ML-DFT-r2SCAN predicts that Li3Al3As2Te2Br2 in P-4m2 has an ion-clamped dielectric constant (r²SCAN) of 5.03.

ML-DFT-r2SCAN predicts that a film of Rh3Ru on a-Al2O3 (remark: a learned potential made the glass) has an unrelaxed interfacial separation energy per unit area of 1.41 J m⁻².

ML-DFT-r2SCAN predicts that Sr4La3Co in P4/mmm has a plasma frequency ωp of 1.88 eV.

ML-r2SCAN+U and HSE06 predicts that CuNi(SO4)2 in Pbcm has an ε∞ of 3.05.